Machine-learning estimates for real and hypothetical materials:

1. ML HfSe<sub>2</sub>/1T-TaS<sub>2</sub>: ML-r2SCAN+rVV10 unrelaxed work of separation 0.27 J/m²
2. ML PtS<sub>2</sub>/Co(10-10): ML-r2SCAN+rVV10 with HSE06 band edges (remark: this method failed a lab check) electron barrier 1.31 eV
3. a-Sn–Zn–In–O (20.5 at.% Sn, 10.2 at.% Zn, 7.2 at.% In and 62 at.% O): ML-r2SCAN+rVV10 (remark: a learned potential made the glass) formation energy -1.72 eV/atom
4. amorphous Ti0.8Ga0.2O1.9 on Si: ML-r2SCAN with hybrid band edges (remark: a learned potential made the glass; this method failed a lab check) electron barrier 0.19 eV
5. Zr2Fe2RhIrAl2 (P-4m2): ML-r2SCAN hole mass 0.45 m_e
6. LaPt<sub>5</sub>/Ga<sub>2</sub>AsSb(110) contact: ML-r2SCAN interface energy 0.16 J/m²
7. bilayer MoZnSeO6: ML-r2SCAN+rVV10 (remark: this method failed a lab check) work of separation 0.497 J/m²
8. a-Si–Mg–Al–Y–O (20.1 at.% Si, 9.9 at.% Mg, 5.7 at.% Al, 2.3 at.% Y and 62 at.% O): ML-r2SCAN (remark: a learned potential made the glass) formation energy -3.01 eV/atom
9. Ba<sub>2</sub>RhO<sub>4</sub> (barium rhodium oxide) (Pbam, No. 55), (110) face: ML-r2SCAN work function 2.38 eV
10. Ta<sub>2</sub>CdInWO<sub>9</sub> (Cmmm, No. 65): ML-r2SCANh (remark: without LO-TO splitting) top optical phonon 871 cm⁻¹
11. Ba<sub>5</sub>Sc<sub>4</sub>Te<sub>4</sub>S<sub>7</sub> (Imm2, No. 44), neutral Te vacancy (V<sub>Te</sub>), Te-rich: ML-r2SCAN+rVV10 defect formation energy 2.96 eV
12. amorphous Ti<sub>0.1</sub>Hf<sub>0.9</sub>O<sub>2</sub>–InAlAs<sub>2</sub> interface: ML-r2SCAN with hybrid band edges (remark: a learned potential made the glass; this method failed a lab check) electron barrier 1.48 eV
13. AgVP<sub>2</sub>Se<sub>6</sub> (P1, No. 1), Ag interstitial migration, ion charge: 1, path: the easiest: ML-HSE06 on a learned potential's paths migration barrier 0.42 eV
14. amorphous Si93Zr7 oxynitride with 38% N: ML-r2SCAN+rVV10 (remark: a learned potential made the glass) Young's modulus 133 GPa
15. Tl<sub>2</sub>HF<sub>3</sub> (C2/c, No. 15): ML-r2SCAN+rVV10 hole mass 1.72 m_e
16. CaAc<sub>2</sub>O<sub>4</sub> (calcium actinium oxide) (R-3m, No. 166), (01-15) face: ML-RPBE adsorption energy of H by RPBE 0.52 eV
17. SrMnWO6 (C2/c): ML-r2SCAN+U and HSE06 electronic permittivity 4.37
18. (20-1) BiTeSe surface (C2/m, No. 12): an ML model of the study of adsorption in HSE06 (starting from r2SCAN's structures) adsorption energy of CO by HSE06 -0.07 eV
19. CaB<sub>2</sub>C<sub>2</sub> (I4/mcm, No. 140), interstitial H (H<sub>i</sub>), in the growth that favours it most: ML-r2SCAN with HSE06 band edges (remark: further charges may be stable) formation energy with Fermi level in mid gap 0.96 eV
20. (130) SiNi<sub>4</sub>Ge<sub>3</sub>Mo<sub>4</sub> surface (Fdd2, No. 43): ML-PBEsol surface energy 2.20 J/m²
21. Ba<sub>2</sub>La<sub>2</sub>O<sub>5</sub> (barium lanthanum oxide) (C2/m, No. 12), interstitial Pd (Pd<sub>i</sub>): an ML model of the study of a defect (r2SCAN, against HSE06's band edges) (remark: further charges may be stable) defect's formation energy in mid-gap, under the growth that favours it 2.57 eV
22. TmAu(110)/LuVO<sub>4</sub>(100): ML-r2SCAN+rVV10 (remark: this method failed a lab check) work of separation 1.82 J/m²
23. crystalline Ti<sub>3</sub>Si gate on amorphous Al<sub>2</sub>O<sub>3</sub>: ML-r2SCAN (remark: a learned potential made the glass; this method failed a lab check) effective work function 3.76 eV
24. amorphous Zn53Ge35P12 oxide: ML-r2SCAN+rVV10 (remark: a learned potential made the glass) formation energy -1.82 eV/atom
25. Sc2BiO (R-3m): ML-r2SCAN+rVV10 shear modulus 38.8 GPa
26. Rb-Ta-Zn-Ru compound Rb<sub>21</sub>TaZn<sub>7</sub>Ru<sub>3</sub> (Immm, No. 71): ML-r2SCAN bulk modulus 8.7 GPa
27. β-Al<sub>1.5</sub>In<sub>0.25</sub>Ga<sub>0.25</sub>O<sub>3</sub>/β-Al<sub>1.25</sub>In<sub>0.25</sub>Ga<sub>0.5</sub>O<sub>3</sub> heterostructure (substrate: β-Ga<sub>2</sub>O<sub>3</sub>(001)): an ML model of a dielectric-dependent hybrid + spin-orbit coupling (remark: this method failed a lab check) hole barrier from the first layer into the second -0.08 eV
28. Ni-Zn compound Ni<sub>3</sub>Zn<sub>7</sub> (I4/m, No. 87): ML-r2SCAN (remark: without LO-TO splitting) top optical phonon 246 cm⁻¹
29. Nb (niobium metal), Ru in dilute solid solution: ML-r2SCAN heat of solution from its element -1.14 eV
30. H<sub>29</sub>C<sub>31</sub>SN<sub>5</sub>O<sub>6</sub> (P-1, No. 2): ML-HSE06 predicted band gap 2.74 eV
31. GeRuTe (Pmn2<sub>1</sub>, No. 31): ML-HSE06 electronic permittivity 17.0
32. ScNi<sub>2</sub>(110)/MgGa<sub>2</sub>O<sub>4</sub>(111) (Fd-3m): ML-r2SCAN+rVV10 (remark: this method failed a lab check) work of separation 3.63 J/m²